Estimated by a model fitted to DFT

estimated r2SCAN+rVV10 run on rock salt-type tantalum nitride (110)/titanium aluminide (101) interface (remark: this method has passed no lab check, and failed one on pairs that react) finished: work of separation (WoS) = 3.81 J m⁻²
estimated r2SCAN+rVV10 run on neodymium disulfide (010)/praseodymium oxyselenide (01-11) stack finished: work of interfacial separation = 0.85 J m⁻²